Machine-learning estimates, not calculations

formula & system & method & remark & (4+/3+) charge transition level above the VBM [eV] \\
\hline
beta-SiC & Cl-P pair (ClC–PC) & estimated HSE06 & shallow levels aren't counted & 0.92 \\